Surrogate-model predictions

| Crystal | Method | Remark | Work of separation [J/m²] |
|---|---|---|---|
| hexagonal LaGa2(0001)/bcc K(111) interface | estimated r2SCAN+rVV10 | - | 1.3 |
| Ti(0001) on Co-ended CoSi(111) (FeSi structure) | estimated r2SCAN+rVV10 | this method has passed no lab check, and failed one on pairs that react | 4.6 |
| fcc Pd(110)/tetragonal Bi2O2Te(101) interface | estimated r2SCAN+rVV10 | this method failed a lab check: work of separation | 1.9 |
| cubic Ir(100)/half-Heusler LiAlSi(110) interface | estimated r2SCAN+rVV10 | this method failed a lab check: work of separation | 4.9 |
| cubic AlP(110)/tetragonal ZnSiAs2(110) interface | estimated r2SCAN+rVV10 | - | 2 |
| P-6m2 WC(11-20) on Pnnm Pd2B(101) | estimated r2SCAN+rVV10 | - | 4.3 |
| CuAu(101)/NiSi2(110) interface | estimated r2SCAN+rVV10 | this method has passed no lab check, and failed one on pairs that react | 2.5 |
| palmierite-type Ba3V2O8(01-12)/tetragonal AlGaAs2(112) [zincblende (110)] interface | estimated r2SCAN+rVV10 | - | 1.1 |